Ba2CaAu2 (P4/mbm) was studied in ML-r2SCAN meta-GGA, where its TD equals 135 K.

Within ML-r2SCAN meta-GGA, ScNiCoAl (#216) is found to have a TD of 527 K.

Ti2MnPd (#123) was studied in ML-r2SCAN meta-GGA, where its TD equals 405 K.

Hf2Ti3Si4 (#14) was studied in ML-r2SCAN meta-GGA, where its TD equals 517 K.

AuNb3TaSe8 (#160) was studied in ML-r²SCAN+rVV10, where its TD equals 227 K.

NbWB (Cmcm) was studied in ML-r2SCAN meta-GGA, where its TD equals 537 K.

BaMg2Si9 (#166) was studied in ML-r2SCAN meta-GGA, where its TD equals 459 K.

RhGe3S6 (#148) was studied in ML-r2SCAN meta-GGA, where its TD equals 283 K.

Within ML-r2SCAN meta-GGA, NaPu2O4 (#227) is found to have a TD of 274 K.

Mg2B3 (#63) was studied in ML-r2SCAN meta-GGA, where its TD equals 894 K.

Within ML-r2SCAN meta-GGA, LaMnRh2Ga2 (#164) is found to have a TD of 285 K.

Within ML-r2SCAN meta-GGA, HfZrMo2As2 (I4mm) is found to have a TD of 374 K.

Within ML-r2SCAN meta-GGA, SrPd2Sb4 (#88) is found to have a TD of 183 K.

Ti4CuB (P4/mcc) was studied in ML-r2SCAN meta-GGA, where its TD equals 427 K.

Sc2CoSi (#38) was studied in ML-r2SCAN meta-GGA, where its TD equals 429 K.

BaCu5AuP2 (#123) was studied in ML-r2SCAN meta-GGA, where its TD equals 241 K.

Within ML-r2SCAN meta-GGA, DyV2Mn2 (#139) is found to have a TD of 326 K.

SrGa5Sc (#123) was studied in ML-r2SCAN meta-GGA, where its TD equals 301 K.

Within ML-r2SCAN meta-GGA, Ba4Pd (#43) is found to have a TD of 110 K.

ScMnCr2C4 (#156) was studied in ML-r2SCAN meta-GGA, where its TD equals 778 K.

Sc3InGaCo9 (#225) was studied in ML-r2SCAN meta-GGA, where its TD equals 331 K.

BaV3O9 (#11) was studied in ML-r2SCAN meta-GGA, where its TD equals 298 K.

Sr2Ca3Bi2 (#12) was studied in ML-r2SCAN meta-GGA, where its TD equals 183 K.

Mg2FeIr3 (#166) was studied in ML-r2SCAN meta-GGA, where its TD equals 337 K.

Na5TiO4(OH) (C2/m) was studied in ML-r2SCAN meta-GGA, where its TD equals 485 K.

Within ML-r²SCAN+rVV10, BaSrZnTeO6 (R-3) is found to have a TD of 398 K.

Na4CoTeO6 (P2/c) was studied in ML-r²SCAN+U, where its TD equals 501 K.

Ta10CuS3 (#99) was studied in ML-r²SCAN+rVV10, where its TD equals 271 K.

Within ML-r2SCAN meta-GGA, Ca2AlV12Zn7SiGe3 (#82) is found to have a TD of 429 K.

Within ML-r2SCAN meta-GGA, In2PdPt (Cmmm) is found to have a TD of 225 K.

AuZnSc (F-43m) was studied in ML-r2SCAN meta-GGA, where its TD equals 205 K.

Ni4Cu3 (#139) was studied in ML-r2SCAN meta-GGA, where its TD equals 445 K.